formula & symmetry & theory & remark & highest phonon wavenumber at q = 0 (without LO–TO splitting) [cm^-1] \\
\hline
Sn2ZrHfO6 & Pc & ML-HSE06 & without LO-TO splitting & 761 \\
AgCuAl2Mg2S6 & Cc & ML-r²SCAN+rVV10 & without LO-TO splitting & 471 \\
CoGeNb2O8 & P1 & ML-r²SCAN+U & without LO-TO splitting & 855 \\
AgCl & F-43m & ML-r2SCAN & without LO-TO splitting & 165 \\
PdSc2O5 & Pnma & ML-r2SCAN & without LO-TO splitting & 724 \\
SiB2CS2 & Ama2 & ML-r2SCAN & without LO-TO splitting & 1085 \\
Sc4P2O9 & P1 & ML-r²SCANh & without LO-TO splitting & 979 \\
Cd2Ca2TeO3 & C2 & ML-HSEsol & without LO-TO splitting & 517 \\
YNbSc & Pnma & ML-r2SCAN & without LO-TO splitting & 214 \\
Ag6GaLaSr2S8 & Cc & ML-r2SCAN & without LO-TO splitting & 368 \\
AlMnMg2 & I4mm & ML-r2SCAN & without LO-TO splitting & 325 \\
Ti2Al2Ge4Mo2O19 & P3m1 & ML-r²SCANh & without LO-TO splitting & 882 \\
Li3Gd6Nb3Co4O24 & P-1 & ML-r2SCAN & without LO-TO splitting & 792 \\
Mn4Si7 & P-4c2 & ML-r2SCAN & without LO-TO splitting & 540 \\
FeCrVCs2I9 & Pnma & ML-r²SCAN+U+rVV10 & without LO-TO splitting & 232 \\
ThK5Cs2BF14 & Cm & ML-r2SCAN & without LO-TO splitting & 834 \\
MnSr2O3 & Pca2_1 & ML-r²SCAN+rVV10 & without LO-TO splitting & 555 \\
ScZr2Rb3Sb4O17 & I-42d & ML-r²SCANh & without LO-TO splitting & 832 \\
Sr5P2O2 & Ima2 & ML-r²SCAN+rVV10 & without LO-TO splitting & 433 \\
MgBa3O4 & R3c & ML-r2SCAN & without LO-TO splitting & 575 \\
Ti3Ca2BO5 & Pbam & ML-r2SCAN & without LO-TO splitting & 889 \\
C13H13OP & Pc & ML-r²SCAN+rVV10 & without LO-TO splitting & 3238 \\
Ta4Sr5O15 & P-3m1 & ML-r²SCANh & without LO-TO splitting & 902 \\
W2CuFeO8 & Cmcm & ML-r2SCAN & without LO-TO splitting & 919 \\